Estimates, from a fitted model

ML-estimated Vickers hardness [GPa]:
B4Co2Re, 14
Co5SnB2, 9
Nb2 Ti1, 2.7
C₀.₉Si₀.₁, 72
P3Rh7, 7.3
Ti₀.₀₉Hf₀.₉₁C, 29
MnIn3 [Pnma], 1.7
MnMo4C3, 14